ML-r²SCAN, quasi-harmonic to first order predicts that Ag3Mg3Sc4 [R-3c] has a mean linear thermal expansion at 300 K by r2SCAN of 14 10⁻⁶/K.
ML-r²SCAN with HSE06 band edges gives the BP (001)/PdSn interface (remark: this method failed a lab check) an electron barrier of 1.3 eV.